Machine-learning estimates, not calculations

Calculations on As occupying one O site directly beside a single F atom replacing O in bixbyite In2O3 with ML-estimated HSE06 yield a binding energy (positive if they attract) (As_O(+5) + F_O(+1) → As_O–F_O(+6)) of -1.29 eV.

Calculations on substitutional Cl on the As site in the first coordination shell of substitutional B on the Ga site in zinc-blende GaAs with ML-HSE06 yield a binding energy (positive if they attract) (Fermi level at the valence band's top) of 0.05 eV.

Calculations on a complex of a Sn atom occupying a Cd site and interstitial C in zinc-blende CdTe with ML-HSE06 (remark: shallow levels aren't counted) yield a +2/0 transition level relative to the CBM (downward) of 0.72 eV.

With ML-r2SCAN, we obtain for Mg in interstitial configuration, q = +2 in SiC (4H) a long-range migration barrier of 2.49 eV.

With surrogate HSE06, we obtain for a N atom at an interstitial site beside Be substituting for Y in bixbyite Y2O3 (remark: shallow levels aren't counted) a transition level above valence band (+3/+2) of 0.49 eV.

With ML-estimated HSE06, we obtain for In on Si's site next to interstitial vanadium (V, which isn't a vacancy) in diamond cubic Si in Fd-3m (remark: shallow levels aren't counted) a transition level above valence band (+1/0) of 0.85 eV.

With ML-estimated r2SCAN, we obtain for vacancy-mediated Ru_N (V_N partner) in TiN (rock-salt) a migration barrier of 3.95 eV.

With ML-HSE06, we obtain for the first-neighbour pair formed by the Be_Zn substitutional defect and the Li-on-Zn substitution in wurtzite ZnO a fixed-charge binding energy for Be_Zn(0) + Li_Zn(-1) → Be_Zn–Li_Zn(-1) of 0.03 eV.

Calculations on the Sn_La-Al_i complex in rhombohedral LaAlO3 with ML-estimated HSE06 yield a binding energy (positive if they attract) (Sn_La(-1) + Al_i(+1) → Sn_La–Al_i(0)) of 1.9 eV.

Calculations on one Li atom in place of a host Hf atom as a nearest neighbour of a single Ti atom replacing Hf in HfZrO4 in Pc (an ordered alloy) with surrogate HSE06 yield a binding energy (positive if they attract) (Fermi level at the conduction band's bottom) of -0.81 eV.

Calculations on the nearest-neighbour pair of a single Li atom replacing Be and S occupying one O site in bromellite (BeO) with surrogate HSE06 yield a fixed-charge binding energy for Li_Be(-1) + S_O(-2) → Li_Be–S_O(-3) of -0.75 eV.

With ML-predicted r2SCAN, we obtain for Ti_int, q = +2 in YOF (rhombohedral) a rate-limiting migration barrier of 1.59 eV.

With surrogate HSE06, we obtain for calcium substituting for zinc next to gallium replacing an oxygen atom in crystalline InGaZnO4, with Ga and Zn ordered in rows a charge-neutral pair binding energy of 0.22 eV.

With ML-estimated r2SCAN, we obtain for Ti migration by the interstitial mechanism in GaN in P63mc (wurtzite, charge +4) a long-range migration barrier of 1.72 eV.

Calculations on a nearest-neighbor pair of Ga in place of one Si atom and B at a Si site in orthorhombic Si2N2O with ML-estimated HSE06 (remark: shallow levels aren't counted) yield a -1/-2 charge-state transition energy above the VBM of 2.17 eV.

With estimated HSE06, we obtain for an extra Na atom between lattice sites and Mg on the Hf sublattice on neighbouring sites in polar orthorhombic HfO2 (remark: shallow levels aren't counted) a transition level above valence band (-1/-3) of 6.03 eV.

With surrogate HSE06, we obtain for a nearest-neighbor pair of Te substituting for Ge and a S atom occupying a Ge site in germanium a binding energy (positive if they attract) (Fermi level at the valence band's top) of 0.72 eV.

With ML-predicted r2SCAN, we obtain for Te migration by the interstitial mechanism in C in Fd-3m (diamond-cubic, charge +1) an activation energy for migration of 5.62 eV.

With surrogate HSE06, we obtain for W on Si's site next to interstitial Be in hafnon (HfSiO4) a binding energy (positive if they attract) (Fermi level at the conduction band's bottom) of 0.61 eV.

Calculations on the first-neighbour pair formed by substitutional Mn on the Ge site and the Sc_Ge substitutional defect in rutile GeO2 in P42/mnm with estimated HSE06 (remark: shallow levels aren't counted) yield a ε(-1/-2) referenced to the valence band edge of 2.99 eV.

Calculations on the S interstitial with charge -2 in zircon, ZrSiO4 with ML-estimated r2SCAN yield a migration energy of 0.35 eV.

Calculations on Fe at a site normally held by Ga next to Se on the O sublattice in β-Ga2O3 with ML-HSE06 yield a binding energy for Fe_Ga(-1) + Se_O(0) → Fe_Ga–Se_O(-1) of 0.19 eV.

Calculations on Al at a Si site next to an extra, interstitial O atom in α-quartz SiO2 with estimated HSE06 yield an equilibrium binding energy at the valence band's top of 1.77 eV.

Calculations on the Ga_O-Mn_i pair in monoclinic ZrO2 with surrogate HSE06 (remark: shallow levels aren't counted) yield a -1/-2 level, VBM-referenced of 4.24 eV.